# Properties predicted by machine learning for possibly hypothetical materials (not calculations)

Within ML-r2SCAN, LaAl6Cu5SbPt (P6_3/mmc) is found to have an rms electron group velocity at EF of 6.56 ×10⁵ m/s.